1. tetragonal CaBeSi$_2$Sb$_4$ (I$\bar{4}$, tetragonal): ML-HSE06+D3 high-frequency relative permittivity 12.0
2. LaC$_2$ in contact with 6H-SiC (000$\bar{1}$): ML-r2SCAN with HSE06 band edges (remark: this method failed a lab check) Schottky barrier Φ$_n$ 1.95 eV
3. hexagonal TlGa$_3$Te$_4$ (P6$_3$mc, hexagonal): ML-r2SCAN+rVV10 bulk modulus B$_0$ 24.9 GPa
4. triclinic MnIn$_2$Se$_3$S (P1, triclinic): ML-DD-RSH-CAM with spin-orbit coupling predicted electronic band gap 2.61 eV
5. Tb2PbFe (Pnma): ML-r2SCAN+rVV10 (remark: 4f levels left out) predicted electronic band gap 0.00 eV
6. triclinic C$_{14}$H$_9$Cl$_2$NO$_5$ (P$\bar{1}$, triclinic): ML-r2SCAN+rVV10 m$_h$ 8.2 m_e
7. Bi4Sb2S9 (C2): ML-DFT-r2SCAN effective mass of electrons 0.45 m_e
8. Tl₃ErSe₃ (P2₁/m, monoclinic), Er vacancy defect, Δμ at the growth limit of lowest defect ΔHf: ML-r2SCAN with HSE06 band edges (remark: further charges may be stable) formation energy (E$_F$ = E$_g$/2) -0.08 eV